Estimated by a model fitted to DFT

Crystal, Case, Method, Binding energy Eb (> 0 is attractive) for neutral defects [eV]
monoclinic HfO2, Cr_i-P_Hf, ML-predicted DFT-HSE06, 1.89
diamond cubic Si, Fe_i-V_Si, ML-estimated DFT-HSE06, 2.13